Formula	Space group	Theory	Result
Ba3LaSc2CuSe8	Pm	ML-r²SCAN+rVV10	isochoric specific heat at 298 K 0.271 J/(g K)
Cs3Se2	R32	ML-DFT (r2SCAN)	minimum lattice thermal conductivity 0.200 W/(m K)